Machine-learning estimates, not calculations

{"compound": "trigonal Ta2C(0001) deposited on 1T-PdTe2(0001)", "method": "ML-predicted r²SCAN+rVV10", "work of separation [J m⁻²]": 2.7}
{"compound": "cubic Laves phase YNi2(110) deposited on monoclinic HfTe3(001)", "method": "ML-predicted r²SCAN+rVV10", "work of separation [J m⁻²]": 2.1}
{"compound": "monoclinic Ni3Sn4(100) deposited on L12 VRh3(100)", "method": "ML-predicted r²SCAN+rVV10", "work of separation [J m⁻²]": 3.6}
{"compound": "Cu(111) in contact with Mn5Si3-structured Ti5Si3(10−10)", "method": "ML-predicted r²SCAN+rVV10", "remark": "this method has passed no lab check, and failed one on pairs that react", "work of separation [J m⁻²]": 3.4}
{"compound": "W(110) in contact with bismite-structured Bi2O3(−101)", "method": "ML-predicted r²SCAN+rVV10", "remark": "this method failed a lab check: a work of adhesion's change between two substrates", "work of separation [J m⁻²]": 2.1}
{"compound": "tetragonal Ta2Se(001) deposited on orthorhombic ZrGe2(010)", "method": "ML-predicted r²SCAN+rVV10", "work of separation [J m⁻²]": 1.1}
{"compound": "orthorhombic InOF(100) deposited on cubic CdF2(110)", "method": "ML-predicted r²SCAN+rVV10", "work of separation [J m⁻²]": 1.1}
{"compound": "monoclinic As2Te3(100) deposited on tetragonal SrTiN2(001)", "method": "ML-predicted r²SCAN+rVV10", "work of separation [J m⁻²]": 0.4}
{"compound": "hexagonal WN(10-12) deposited on CsCl-type ThTe(110)", "method": "ML-predicted r²SCAN+rVV10", "work of separation [J m⁻²]": 2.9}
{"compound": "hexagonal TaSi2(10-11) deposited on cubic BaSe(100)", "method": "ML-predicted r²SCAN+rVV10", "remark": "this method failed a lab check: work of separation", "work of separation [J m⁻²]": 0.7}
{"compound": "monoclinic Sr2B2O5(001) deposited on orthorhombic GdAlO3(100)", "method": "ML-predicted r²SCAN+rVV10", "work of separation [J m⁻²]": 1.7}
{"compound": "Aem2 Bi2TeO5(100) on R-3m SrCN2(01-12)", "method": "ML-predicted r²SCAN+rVV10", "work of separation [J m⁻²]": 0.6}
{"compound": "hexagonal Ti2InN(0001) deposited on rhombohedral CdCN2(01-12)", "method": "ML-predicted r²SCAN+rVV10", "remark": "this method failed a lab check: work of separation", "work of separation [J m⁻²]": 3.4}
{"compound": "rhombohedral Ni3C(01-12) deposited on orthorhombic BeSiN2(010)", "method": "ML-predicted r²SCAN+rVV10", "remark": "this method failed a lab check: work of separation", "work of separation [J m⁻²]": 2.9}
{"compound": "Co(0001) in contact with MoSi-terminated A15-structured Mo3Si(001)", "method": "ML-predicted r²SCAN+rVV10", "remark": "this method has passed no lab check, and failed one on pairs that react", "work of separation [J m⁻²]": 4.5}
{"compound": "I4/mcm W5Si3(100) on R-3 NiTiO3(10-11)", "method": "ML-predicted r²SCAN+rVV10", "remark": "this method failed a lab check: work of separation", "work of separation [J m⁻²]": 2}
{"compound": "Cr(110) in contact with Si-terminated A15-structured Mo3Si(110)", "method": "ML-predicted r²SCAN+rVV10", "remark": "this method has passed no lab check, and failed one on pairs that react", "work of separation [J m⁻²]": 4.3}
{"compound": "Rh(111) on TeO2(101) (paratellurite structure)", "method": "ML-predicted r²SCAN+rVV10", "remark": "this method failed a lab check: a work of adhesion's change between two substrates", "work of separation [J m⁻²]": 1.2}
{"compound": "hexagonal Ti(0001) deposited on orthorhombic HfSi2(010)", "method": "ML-predicted r²SCAN+rVV10", "work of separation [J m⁻²]": 5.3}
{"compound": "B2 TbMg(100) deposited on orthorhombic FeAl3Si2(001)", "method": "ML-predicted r²SCAN+rVV10", "work of separation [J m⁻²]": 3.2}
{"compound": "tetragonal Pb2ZrTiO6(110) [perovskite (100)] deposited on cubic IrP3(100)", "method": "ML-predicted r²SCAN+rVV10", "work of separation [J m⁻²]": 0.9}
{"compound": "P6/mmm NbAu2(10-10) on P-3m1 SrMg2As2(10-11)", "method": "ML-predicted r²SCAN+rVV10", "remark": "this method failed a lab check: work of separation", "work of separation [J m⁻²]": 1.8}
{"compound": "rhombohedral InF3(10-14) deposited on monoclinic TaON(100)", "method": "ML-predicted r²SCAN+rVV10", "work of separation [J m⁻²]": 2.1}
{"compound": "hexagonal Ti(0001) deposited on fcc Pt(100)", "method": "ML-predicted r²SCAN+rVV10", "work of separation [J m⁻²]": 6.7}